crystal & symmetry & method & remark & result \\
\hline
Y$_{2}$MnIr & P4/mmm & ML-r2SCAN & - & absorptive part of the interband relative permittivity at 1.25 eV 23.8 \\
Rb$_{3}$As & P1 & ML-HSE06 & - & estimated smallest direct band-gap energy E$_{g}$,dir 0.63 eV \\
V$_{3}$Cr$_{9}$Ni$_{16}$W$_{8}$ & R$\bar{3}$m & ML-r2SCAN & - & DOS at the Fermi level 0.79 per eV per atom \\
Fe(110)–Mg-ended MgB$_{2}$(0001) (aluminium diboride structure) interface & - & ML-r2SCAN+rVV10 & this method failed a lab check & W$_{adh}$ (upper limit 2 × metal surface energy) 3.25 J m-2 \\